The numbers that follow are not calculations or measurements: all are machine-learned estimates of what the specified method would give. Some random noise has been added.

Applied to one C atom in an interstitial position at the interface of Si(001) with an overlayer of amorphous Al0.6Nd0.4O1.5 (remark: an idealized interface; a learned potential made the glass), ML-r2SCAN gives the segregation energy (energy change on moving the dopant from inside the semiconductor to its most stable interface site) as about -1.99 eV.
Modelling the Ga4V cluster in germanium (remark: all defects neutral) with ML-HSE06, one finds that the overall binding energy is about 2.50 eV.
Our ML-HSE06 estimate of the pair stabilization energy (energy saved by combining two neutral defects into a neutral complex) for 4H-SiC containing the H-on-C substitution and the Ru_Si substitutional defect as nearest neighbours is about 2.3 eV.
Here the relaxed separation work (lower of the values for leaving the impurity on the film or on the substrate) for the K(110)/MgO(110) (rock salt structure) stack with 14.3 atoms of B per square nanometre between the layers (remark: this method failed a lab check: a work of adhesion's change between two substrates) is given by ML-r2SCAN+rVV10 as about 1.3 J/m2.
ML-r2SCAN work of adhesion (energy per area to part the interface into relaxed surfaces, leaving the impurity where the energy is lower) for Co2Si-type Ni2Si(210) covered first with Zr at a coverage of 1.00 ML and then with In(101) (remark: not checked against measurements): about 2.6 J/m².
For the segregation energy (energy change on moving the dopant from inside the semiconductor to its most stable interface site) of the CoSi2/Ge(110) interface with one S atom in an interstitial position (remark: an idealized interface), ML-r2SCAN yields about -1.1 eV.
We report the ML-r2SCAN solute segregation energy (energy with the dopant at its preferred interface site less that with it in the semiconductor) for the S_i defect at the boundary between Si(001) and a film of PtSn2 (remark: an idealized interface) as -2.0 eV.
Density functional theory with ML-r2SCAN puts the best-site segregation energy (interface minus semiconductor interior) for Ni at an interstitial site at the interface of Si(110) with an overlayer of Hf2Au (remark: an idealized interface) at -1.8 eV.
Modelling the Li_i defect at the plane of contact between Er5Si3 and SiGe(001) (remark: an idealized interface) with ML-r2SCAN, one finds that the bulk-to-interface transfer energy (dopant energy at the best interface site minus that in the semiconductor) is -0.8 eV.
For reference, the ML-r2SCAN segregation energy (final minus initial energy as the dopant leaves the semiconductor interior for the best interface site) for an interstitial Zr atom at the interface that Si(001) forms with Rh (remark: an idealized interface) is about -3.6 eV.
